Approximate values: calculated results with some random noise added.

In approximate HSE06, the association energy (> 0 is attractive) for neutral pair from neutral constituents associated with a vacancy of C next to interstitial H in 4H-SiC (P63mc) is about 3.09 eV.
For Li on the Ga site adjacent to S on the O site in monoclinic Ga2O3, we find the approximate HSE06 association energy (> 0 is attractive) for neutral pair from neutral constituents to be about 2.0 eV.
Approximate HSE06 | a Ga-on-Zn antisite adjacent to Si on the Ga site in InGaZnO4 (P2/m, compositionally ordered alloy) | association energy (> 0 is attractive) for neutral pair from neutral constituents | 0.12 eV
For Li on Al's site next to Y on Al's site in wurtzite AlN (P63mc), the association energy (> 0 is attractive) for neutral pair from neutral constituents at the approximate HSE06 level of theory is about 0.45 eV.
In the case of Cu on Ga's site next to Se on As's site in zinc-blende GaAs (F-43m), the association energy (> 0 is attractive) for neutral pair from neutral constituents from approximate HSE06 is 1.5 eV.
Checked the approximate HSE06 association energy (> 0 is attractive) for neutral pair from neutral constituents for Ca on the Hf site adjacent to Sr on the Hf site in monoclinic HfO2 (remark: the host may rearrange around Ca_Hf–Sr_Hf(0); the host may rearrange around Ca_Hf(0); the host may rearrange around Sr_Hf(0)) and got about 0.7 eV.
